Output of a DFT surrogate for known or invented materials (not simulated directly):

ML-r2SCAN + SOC gives C₁₆H₃₀VO₄P₂ (P1̄) an energy separation of the spin-split valence bands of 0.00 meV.

ML-r2SCAN + SOC gives BiAcO₃ (Pnma) an energy separation of the spin-split valence bands of 0.00 meV.

ML-r2SCAN + SOC predicts that SrS₇ (P2₁/c) has an energy separation of the spin-split valence bands of 0.00 meV.

ML-r2SCAN + SOC predicts that Cs₄Na₂Zn₃Te₆ (Ibam) has an energy separation of the spin-split valence bands of 0.00 meV.

ML-r2SCAN + SOC predicts that Na9Y3Zn2F22 (P1) has an energy separation of the spin-split valence bands of 0.15 meV.

ML-r2SCAN + SOC gives TlPb4Sb3O12 (R3) an energy separation of the spin-split valence bands of 1.08 meV.

ML-r2SCAN + SOC gives Lu(SeO3)F (P-1) an energy separation of the spin-split valence bands of 0.00 meV.

ML-r2SCAN + SOC predicts that H₆C₇S₄N₂O (C222₁) has an energy separation of the spin-split valence bands of 0.03 meV.

ML-r2SCAN + SOC gives Ca₁₀VO₄(AsO₄)₅F₂ (Pm) an energy separation of the spin-split valence bands of 0.01 meV.

ML-r2SCAN + SOC gives SSb (P2₁/c) an energy separation of the spin-split valence bands of 0.00 meV.

ML-r2SCAN + SOC gives Ag₃VSe₄ (P4mm) an energy separation of the spin-split valence bands of 0.17 meV.

ML-r2SCAN + SOC predicts that AsOF₃ (P2₁2₁2₁) has an energy separation of the spin-split valence bands of 0.00 meV.